Surrogate-model predictions

compound, functional, remark, separation work [J m-2]
RuAl(110) on MgF2(101) (rutile structure), ML-estimated r2SCAN+rVV10, this method failed a lab check: a work of adhesion's change between two substrates, 0.63
Ir(111)/MoSi2(110) (molybdenum disilicide structure), ML-estimated r2SCAN+rVV10, "this method has passed no lab check, and failed one on pairs that react", 4.63